## Os(0001) coating on CaCO$_{3}$(10−14)
ML-r²SCAN+rVV10 with HSE06 band edges results
electron barrier: 3.9 eV

## GeO2 (space group P42/mnm), interstitial H
ML-HSE06 results
remark: further charges may be stable
transition level above valence band (+1/0): 3.8 eV